Surrogate-model predictions

When an interstitial vanadium atom complexed with an interstitial Cu atom in 4H-SiC is calculated with ML-estimated HSE06 (remark: shallow levels aren't counted), the transition level above valence band (+4/+3) is 0.1 eV.
When La on Hf's site next to Li on Hf's site in monoclinic HfO2 (P21/c) is calculated with ML-predicted HSE06, the binding energy (positive if they attract) (La_Hf(-1) + Li_Hf(-1) → La_Hf–Li_Hf(-2)) is 0.87 eV.